Estimates for ideal, clean interfaces

| Formula | Functional | Remark | Result |
|---|---|---|---|
| β-silicon nitride-type Si3N4 (0001)–Ce (111) interface | ML-predicted r2SCAN+rVV10 | this method failed its lab check | work of interfacial separation per unit area 2.83 J/m^2 |
| LaTaO4 (001) (P21/c)/Si3N4 (10-10) (P63/m) | ML-predicted r2SCAN+rVV10 | - | interface separation energy 2.14 J/m^2 |
| Pm-3m CoGa(110) on F-43m AlSb(110) | ML-predicted r2SCAN+rVV10 | this method failed a lab check: work of separation | interface separation energy 1.55 J/m^2 |
| PdCoO2 (0001) (R-3m)/V6Si5 (010) (Ibam) | ML-predicted r2SCAN+rVV10 | - | interface separation energy 5.44 J/m^2 |
| I4mm Pb2ZrTiO6(110) [perovskite (100)] on Pm-3m Mg3NF3(100) | ML-predicted r2SCAN+rVV10 | - | interface separation energy 2.82 J/m^2 |
| R32 Ni3S2(10-11) on Fd-3m LiZn(100) | ML-predicted r2SCAN+rVV10 | - | interface separation energy 1.77 J/m^2 |
| Al (110) (Fm-3m)/Sr (0001) (P63/mmc) | ML-predicted r2SCAN+rVV10 | - | interface separation energy 1.64 J/m^2 |
| Ba3SnO (100) (Pm-3m)/YB12 (110) (Fm-3m) | ML-predicted r2SCAN+rVV10 | - | interface separation energy 1.89 J/m^2 |
| Au (100) (Fm-3m)/ErSb (100) (Fm-3m) | ML-predicted r2SCAN+rVV10 | - | interface separation energy 1.78 J/m^2 |
| Fe4N (100) (Pm-3m)/TbHg (111) (Pm-3m) | ML-predicted r2SCAN+rVV10 | - | interface separation energy 3.26 J/m^2 |
| F-43m TiNiSn(110) on P3221 SiO2(01-11) | ML-predicted r2SCAN+rVV10 | - | interface separation energy 2.02 J/m^2 |
| TiRe (100) (Pm-3m)/Y2Si2O7 (110) (C2/m) | ML-predicted r2SCAN+rVV10 | this method failed a lab check: work of separation | interface separation energy 1.51 J/m^2 |
| SrCaGe (100) (Pnma)/SrCN2 (11-20) (R-3m) | ML-predicted r2SCAN+rVV10 | - | interface separation energy 0.66 J/m^2 |
| ThNi2 (10-10) (P6/mmm)/WC (10-10) (P-6m2) | ML-predicted r2SCAN+rVV10 | - | interface separation energy 4.52 J/m^2 |
| Ni2Si (100) (Pnma)/Cs2PtCl6 (100) (Fm-3m) | ML-predicted r2SCAN+rVV10 | this method failed a lab check: work of separation | interface separation energy 0.57 J/m^2 |
| SrGa4O7 (100) (C2/c)/SrMg2N2 (10-11) (P-3m1) | ML-predicted r2SCAN+rVV10 | - | interface separation energy 1.98 J/m^2 |
| CoGe2 (201) (Cmce)/V2AlC (0001) (P63/mmc) | ML-predicted r2SCAN+rVV10 | - | interface separation energy 4.33 J/m^2 |
| Fm-3m HfN(100) on C2/m Y2Si2O7(110) | ML-predicted r2SCAN+rVV10 | this method failed a lab check: work of separation | interface separation energy 1.45 J/m^2 |
| InS (010) (Pnnm)/ZnAs2 (010) (P21/c) | ML-predicted r2SCAN+rVV10 | - | interface separation energy 0.69 J/m^2 |
| NbP (001) (I41md)/CeO2 (111) (Fm-3m) | ML-predicted r2SCAN+rVV10 | this method failed a lab check: work of separation | interface separation energy 3.07 J/m^2 |
| P6/mmm YCo5(10-10) on Pm-3m TiIr3(100) | ML-predicted r2SCAN+rVV10 | - | interface separation energy 5.07 J/m^2 |
| Cmcm ZrSi(010) on Pnma SrH2(001) | ML-predicted r2SCAN+rVV10 | this method failed a lab check: work of separation | interface separation energy 0.95 J/m^2 |
| Ce(111) on MgF2(100) (rutile structure) | ML-predicted r2SCAN+rVV10 | this method failed a lab check: a work of adhesion's change between two substrates | work of interfacial separation per unit area 0.64 J/m^2 |
| LaNbO4 (22-1) (C2/c)/CuRhO2 (11-20) (R-3m) | ML-predicted r2SCAN+rVV10 | - | interface separation energy 1.56 J/m^2 |
| WN (0001) (P-6m2)/VN (100) (Fm-3m) | ML-predicted r2SCAN+rVV10 | - | interface separation energy 3.57 J/m^2 |
| YbPd (110) (Pm-3m)/NbSe2 (0001) (P63/mmc) | ML-predicted r2SCAN+rVV10 | - | interface separation energy 1.88 J/m^2 |
| Ti5Si3 (0001) (P63/mcm)/Nb3Sn (111) (Pm-3n) | ML-predicted r2SCAN+rVV10 | - | interface separation energy 4.2 J/m^2 |
| TlErS2 (0001) (R-3m)/AlAs (110) (F-43m) | ML-predicted r2SCAN+rVV10 | - | interface separation energy 0.18 J/m^2 |
| PdCu3 (111) (Pm-3m)/RuB2 (100) (Pmmn) | ML-predicted r2SCAN+rVV10 | - | interface separation energy 3.61 J/m^2 |
| C (0001) (P63/mmc)/ZrH2 (101) (I4/mmm) | ML-predicted r2SCAN+rVV10 | - | interface separation energy 0.45 J/m^2 |
| Fm-3m YH2(111) on P63/mmc CaIn2P2(0001) | ML-predicted r2SCAN+rVV10 | this method failed a lab check: work of separation | interface separation energy 1.51 J/m^2 |
| F-43m AlSb(100) on P213 FeSi(100) | ML-predicted r2SCAN+rVV10 | - | interface separation energy 2.23 J/m^2 |